# Output of a DFT surrogate for real and hypothetical materials (not calculations)

Calculations on Si20S39 [P1] with ML-r²SCAN+rVV10 yield a hole mass of 6.4 mₑ.
With ML-r²SCAN+rVV10 with HSE06 band edges, we obtain for the Pm-3m TmIn3 (111)/Ama2 Sr2GeSe4 (010) interface (remark: this method failed a lab check; 4f levels left out) an electron barrier height of 0.62 eV.
With ML-RPBE, we obtain for a TaRhZrLiC2S2(10-14) slab [R3m] an Ead of N using RPBE of 0.22 eV.
Calculations on monolayer GeS on Co(0001) with ML-r²SCAN+rVV10 yield an unrelaxed work of separation W_sep of 2.47 J m⁻².
Calculations on KBrF6 [Pbcm] with ML-r2SCAN meta-GGA yield a high-frequency dielectric constant ε∞ of 2.30.
Calculations on AlGaP2O8 [I41/acd] with ML-HSE06 hybrid DFT yield a predicted energy band gap of 6.51 eV.
Calculations on Na5Ca2Yb2N2 [Cm] with ML-r2SCAN meta-GGA yield a ρ(300 K) of 10.1 μΩ cm.
Calculations on BaSrHfFePN2H [P4/nmm] with ML-r2SCAN meta-GGA yield an E_form of -1.16 eV/atom.
With ML-r²SCAN+D4, we obtain for an AuY3C2(20-21) slab [P63/mmc] an E_vac − EF of 2.97 eV.
With an ML model of a dielectric-dependent hybrid + spin-orbit coupling, we obtain for the junction between β-In0.5Ga1.5O3 and β-Al0.75Ga1.25O3, pseudomorphic on β-Al0.75Ga1.25O3(010) (remark: this method failed a lab check) a conduction band offset Ec(β-Al0.75Ga1.25O3) − Ec(β-In0.5Ga1.5O3) of 1.39 eV.
With ML-r²SCAN+rVV10, we obtain for amorphous Hf76Pb13La11 oxide (remark: a learned potential made the glass) an E-modulus of 114 GPa.
With ML-r2SCAN meta-GGA, we obtain for Sc2KAs2 [I4mm] a predicted energy band gap of 0.00 eV.